Rough figures, taken from calculations and perturbed at random

| compound | space group | case | method | remark | result |
|---|---|---|---|---|---|
| HfZrO4 | Pc | 1NN complex of the W_Hf substitutional defect with the Sr_Hf substitutional defect, an ordered alloy | approximate HSE06 | some electrons of Sr_Hf–W_Hf(-5) may be the host's own; Sr_Hf–W_Hf(-5) may not be converged; some electrons of Sr_Hf–W_Hf(-6) may be the host's own; Sr_Hf–W_Hf(-6) may not be converged | energy of the -5/-6 transition above the valence band top 5.84 eV |
| baddeleyite-type HfO2 | - | Al_Hf-Ta_Hf complex | approximate HSE06 | - | thermodynamic +1/0 level above the valence band 0.44 eV |